Surrogate-model predictions

{"formula": "monoclinic HfO2", "sg": "P21/c", "case": "nearest-neighbour configuration of the Li-on-Hf substitution and a single Co interstitial", "xc": "ML-HSE06", "remark": "shallow levels aren't counted", "transition level for -2/-3 relative to the VBM [eV]": 4.87}